In₂GaBi₂ in Ibam, v_In[0], In-rich by ML-r2SCAN+rVV10 → formation enthalpy 0.3 eV
K2AuP in Cmcm by ML-r2SCAN meta-GGA → average linear thermal expansion coefficient at room temperature 25 ppm/K
amorphous Si55Al19Li13Sr13 oxide by ML-r2SCAN+rVV10 (remark: a learned potential made the glass) → gravimetric density 2.7 g cm⁻³
ordered Sr₀.₂₅Ca₁.₇₅Al₂O₅ in P1 by ML-r2SCAN meta-GGA → bulk modulus B 106 GPa
amorphous Zn7Te64Se29 by ML-r2SCAN with HSE06's shift (remark: a learned potential made the glass; this method failed a lab check) → predicted E_Tauc 0.6 eV
NaPrO₂ in P2₁/c, Naᵢ by ML-DD-RSH-CAM (remark: further charges may be stable; 4f levels left out) → E(+1/0) - E_VBM 5.9 eV
amorphous PbO-SnO₂-Bi₂O₃-BaO (29.1 mol% SnO₂, 15.6 mol% BaO and 11.7 mol% Bi₂O₃, balance PbO) by ML-r2SCAN+rVV10 (remark: a learned potential made the glass) → formation energy -1.7 eV atom⁻¹
SrCu(SeO₃)₂ in C2/c, evaluated at temperature T = 300 K by ML-r2SCAN meta-GGA → lattice thermal conductivity κl in the absence of isotopic disorder 2.8 W/(m K)